Surrogate-model predictions (not first-principles results):

With ML-r2SCAN, we obtain for monoclinic Pt$_{2}$Sn$_{4}$Sr$_{3}$ (C2/m, monoclinic) a bulk elastic modulus of 54 GPa. With ML-r²SCAN+rVV10, we obtain for monoclinic CeNp$_{2}$S$_{6}$Tl$_{2}$ (C2/m, monoclinic) a bulk elastic modulus of 36.3 GPa. With ML-r2SCAN, we obtain for tetragonal Pt$_{6}$ScV (P4/mmm, tetragonal) a bulk elastic modulus of 238 GPa. Calculations on rhombohedral AlAsMgTe (R3m, rhombohedral) with ML-r2SCAN yield a bulk elastic modulus of 53 GPa.